Estimated by a model fitted to DFT

compound & space group & system & method & result \\
\hline
m-hafnium oxide & - & lithium substituting for hafnium adjacent to the oxygen self-interstitial & surrogate HSE06 & association energy (Li_Hf^0 + O_i^+ → (Li_Hf-O_i)^+, energy cost of separating the pair) 1.94 eV \\
4H-silicon carbide & #186 & strontium substituting for silicon adjacent to a vacant carbon site & surrogate HSE06 & association energy (Sr_Si^2- + Va_C^2+ → (Sr_Si-Va_C)^0, energy cost of separating the pair) 5.08 eV \\